Properties predicted by machine learning for materials that may not exist (not first-principles results)

With ML-r²SCAN, we obtain for the francium gold hydride Fr5AuH4 (#71) an estimated band-gap energy of 1.85 eV.
With ML-r2SCAN+rVV10, we obtain for the rubidium erbium bromide Rb3ErBr6 (#5) (remark: 4f levels left out) an estimated band-gap energy of 4.99 eV.
With ML-r²SCAN, we obtain for intermetallic La6PtAu5 (#65) an estimated band-gap energy of 0.00 eV.
With ML-r2SCAN+rVV10, we obtain for the calcium lanthanum oxide CaLa2O4 (#62) an estimated band-gap energy of 3.52 eV.
With ML-r2SCAN+U, we obtain for Cr3LaO16P4 (#6) an estimated band-gap energy of 1.21 eV.
Calculations on the manganese iron iridium oxide Mn16Fe2IrO22 (#146) with ML-r2SCAN+U yield an estimated band-gap energy of 1.04 eV.
Calculations on intermetallic Eu3Pt9Al8Bi4 (#111) with ML-r²SCAN yield an estimated band-gap energy of 0.00 eV.
With ML-r²SCAN, we obtain for Ba2NiScPO3 (P4/nmm) an estimated band-gap energy of 0.00 eV.